These calculated values have been blurred a little, so none is exact.

Density functional theory with approximate r2SCAN+rVV10 with HSE06 band edges puts the CBM of ZrSSe relative to MoSi2N4 for ZrSSe on MoSi2N4 at -1.28 eV.
Within approximate PBE0, the (2-/3-) charge transition level above the VBM for B incorporated on the Si sublattice adjacent to Hf incorporated on the Si sublattice (B_Si–Hf_Si) in beta-Si3N4 (remark: some electrons of B_Si–Hf_Si(-2) may be the host's own; some electrons of B_Si–Hf_Si(-3) may be the host's own) comes to about 6.2 eV.
For BaCO3(001) on a GaTe(20-1) substrate, we find the approximate r2SCAN+rVV10 with HSE06 band edges VBM of BaCO3 relative to GaTe to be -1.09 eV.
For Cl as an interstitial at the interface of In0.5Al0.5As on InP(001) (1.43×10¹⁴ per cm²) (remark: a nearly equal site gives another shift), approximate DFT-r2SCAN gives the change in the band discontinuities ΔE_v and ΔE_c (In0.5Al0.5As minus InP) as about -0.1 eV.
Note that the approximate r2SCAN+rVV10 with HSE06 band edges VBM of Bi2Te3 relative to PbBi2Te4 for monolayer PbBi2Te4 stacked on monolayer Bi2Te3 (remark: this method failed a lab check: barrier for holes) is about -0.2 eV.
With exchange and correlation described by approximate r2SCAN (VASP, relaxed, k points: 4, spin orbit: False), the segregation energy ΔE_seg vs. bulk for Sb for Ge in plane 5 (site 1, with 4 Ge as neighbours) at a contact of amorphous Ti0.50Ge0.50 on Ge, sample 1 is -0.4 eV.
The approximate dielectric-dependent hybrid + SOC functional places the VBM of Ba0.5Pb0.5SnO3 relative to SrZr0.75Hf0.25O3 for the junction between BaxPb1−xSnO3 (x = 0.5) and SrZrxHf1−xO3 (x = 0.75), pseudomorphic on Ba0.5Pb0.5SnO3(001) at about 0.42 eV.
Modelling the junction between ZnO and Mg0.3125Cd0.125Zn0.5625O, pseudomorphic on ZnO(0001) (remark: this method failed a lab check: barrier for holes) with approximate HSE06 + SOC, one finds that the VBM of ZnO relative to Mg0.3125Cd0.125Zn0.5625O is -0.1 eV.
Method: approximate r2SCAN+rVV10 with HSE06 band edges; property: n-type SBH; structure: the Pd4Se(001)/SbI3(0001) interface (remark: this method failed a lab check: a barrier's change between two metals on one substrate); value: about 0.52 eV.
Here the relative energy E_rel on an interior Si lattice site (main interface site taken as zero) for substitutional As on Ge or Si sites at the Si0.75Ge0.25/Si(110) interface (1.19×10¹⁴ cm⁻²) (remark: the alloy is an ordered stand-in) is given by approximate DFT-r2SCAN as 0.02 eV.
Based on approximate DFT-HSE06, the binding energy of the complex (positive means attraction) for neutral pair from neutral constituents for Ga incorporated on the Hf sublattice adjacent to interstitial H (Ga_Hf–H_i) in ordered Hf0.5Zr0.5O2 (Pc, No. 7, ordered alloy) is estimated at 4.28 eV.
In approximate DFT-HSE06, the (6+/4+) charge transition level below the CBM associated with Al incorporated on the Si sublattice adjacent to N incorporated on the O sublattice (Al_Si–N_O) in hafnon (HfSiO4) (remark: Al_Si–N_O(+6) has rearranged away from the named sites; Al_Si–N_O(+6) may not be converged; Al_Si–N_O(+4) has rearranged away from the named sites) is 6.28 eV.
If approximate DFT-r2SCAN is used for yttrium in rhodium at 850 K, the resulting grain-boundary segregation free energy ΔG_seg is about -1.4 eV.
Q: What is the approximate DFT-r2SCAN minimum segregation energy for arsenic in cobalt at 900 K? A: about -1.16 eV.
We report the approximate DFT-HSE06 binding energy of the complex (positive means attraction) for Fermi energy at mid-gap for Ga on Si's site next to interstitial H in α-quartz SiO2 (P3221) as 1.9 eV.
Modelling Mo-vacancy-assisted migration of Mo-site Au in Mo (Im-3m, No. 229, bcc) with approximate DFT-r2SCAN, one finds that the dopant–vacancy binding energy (positive for a bound pair) is 0.65 eV.
